amorphous S70Hf30 oxynitride with 71% N; ML-r2SCAN+rVV10 (remark: a learned potential made the glass); Young's modulus of elasticity 100 GPa
film of CaF$_2$(110) (Fm-3m) on As$_2$Te$_3$(201) (C2/m); ML-r2SCAN+rVV10 (remark: this method failed a lab check); work of separation (WoS) 0.25 J/m^2